Surrogate-model predictions

At the surrogate HSE06 level, a nearest-neighbor pair of manganese on the gallium site and arsenic on the gallium site in wurtzite GaN shows a charge-conserving binding energy for As_Ga(+2) + Mn_Ga(-1) → As_Ga–Mn_Ga(+1) of 1.14 eV.